Surrogate-model predictions (not simulated directly):

When cubic RbH(110)/hexagonal MoSe2(0001) is calculated with ML-r²SCAN+rVV10 (remark: this method failed a lab check), the work of separation is 0.25 J/m².
We ran ML-r²SCAN+rVV10 on Pnma Co2Si(100) on P63/mmc Ti3AlC2(0001) (remark: this method failed a lab check) and found that its work of separation is 5.26 J/m².
We ran ML-r²SCAN+rVV10 on P4/mmm SrNb4O6(001) on C2/c BiO2(100), fit 3 (remark: this method failed a lab check) and found that its work of separation is 2.02 J/m².
We ran ML-r²SCAN+rVV10 on hexagonal V2AlC(10-10)/cubic Cu15Si4(100) (remark: this method failed a lab check) and found that its work of separation is 2.62 J/m².